Machine-learning estimates, not calculations

compound  theory  remark  result
Mo(110) on C-ended Ti3AlC(001) (antiperovskite structure)  ML-r²SCAN+rVV10  this method has passed no lab check, and failed one on pairs that react  reversible work per unit area to separate the interface into two free surfaces 4.38 J/m²
Rh(111)/PdCu₃(111)  ML-r²SCAN+rVV10  -  work per unit area to separate the interface into two free surfaces 4.29 J/m²
Mo(110)/GaN(10−10) interface  ML-r²SCAN+rVV10  this method failed its lab check  reversible work per unit area to separate the interface into two free surfaces 3.06 J/m²
Mo(111)/Ni₂Si(101)  ML-r²SCAN+rVV10  -  work per unit area to separate the interface into two free surfaces 4.14 J/m²
LiPb(11-20)/AlAs(110)  ML-r²SCAN+rVV10  this method failed a lab check: work of separation  work per unit area to separate the interface into two free surfaces 0.66 J/m²
P4/mmm MnPt(001) on Fm-3m MgS(100)  ML-r²SCAN+rVV10  this method failed a lab check: work of separation  work per unit area to separate the interface into two free surfaces 1.1 J/m²
Pnma SrRuO3(010) on Pm-3n Mo3Ge(100)  ML-r²SCAN+rVV10  -  work per unit area to separate the interface into two free surfaces 3.81 J/m²
NiAl(110)/RuO₂(110) interface  ML-r²SCAN+rVV10  this method has passed no lab check, and failed one on pairs that react  reversible work per unit area to separate the interface into two free surfaces 2.78 J/m²
BaPd(010)/TlI(001)  ML-r²SCAN+rVV10  this method failed a lab check: work of separation  work per unit area to separate the interface into two free surfaces 0.72 J/m²
Zr₂InN(0001)/PbClF(001)  ML-r²SCAN+rVV10  this method failed a lab check: work of separation  work per unit area to separate the interface into two free surfaces 1.57 J/m²
R3m GeTe(11-20) on I-42d AgInSe2(110)  ML-r²SCAN+rVV10  -  work per unit area to separate the interface into two free surfaces 0.66 J/m²
Mo₃Ge(111)/ZrSe₂(0001)  ML-r²SCAN+rVV10  this method failed a lab check: work of separation  work per unit area to separate the interface into two free surfaces 1.64 J/m²
NbGe₂(0001)/Ca₂Ge(100)  ML-r²SCAN+rVV10  this method failed a lab check: work of separation  work per unit area to separate the interface into two free surfaces 1.52 J/m²
LaPd₃(110)/Au(110)  ML-r²SCAN+rVV10  -  work per unit area to separate the interface into two free surfaces 3.33 J/m²
Hf(10-11)/MgAl₂O₄(111)  ML-r²SCAN+rVV10  this method failed a lab check: work of separation  work per unit area to separate the interface into two free surfaces 2.9 J/m²
Ir₄Si₅(001)/Ca₂GeO₄(101)  ML-r²SCAN+rVV10  this method failed a lab check: work of separation  work per unit area to separate the interface into two free surfaces 1.5 J/m²
Nb₂B₃(010)/PbTe(110)  ML-r²SCAN+rVV10  this method failed a lab check: work of separation  work per unit area to separate the interface into two free surfaces 1.82 J/m²
TaSi₂(10-10)/TiAl(110)  ML-r²SCAN+rVV10  -  work per unit area to separate the interface into two free surfaces 3.4 J/m²
Ru₅Si₃(110)/Si₃Ge(112) [diamond structure (110)]  ML-r²SCAN+rVV10  this method failed a lab check: work of separation  work per unit area to separate the interface into two free surfaces 3.8 J/m²
Fm-3m TiN(100) on P42/n Zr3Si(100)  ML-r²SCAN+rVV10  -  work per unit area to separate the interface into two free surfaces 2.45 J/m²
Ti₂C(111)/Yb(110)  ML-r²SCAN+rVV10  -  work per unit area to separate the interface into two free surfaces 2.18 J/m²
NiAl(110)/Ta₂O₅(111) interface  ML-r²SCAN+rVV10  this method failed a lab check: a work of adhesion's change between two substrates  reversible work per unit area to separate the interface into two free surfaces 1.03 J/m²
Ti₂GaC(0001)/TbZn(110)  ML-r²SCAN+rVV10  -  work per unit area to separate the interface into two free surfaces 3.28 J/m²
I-42d MgGeAs2(100) on C2/m Al2O3(100)  ML-r²SCAN+rVV10  -  work per unit area to separate the interface into two free surfaces 0.48 J/m²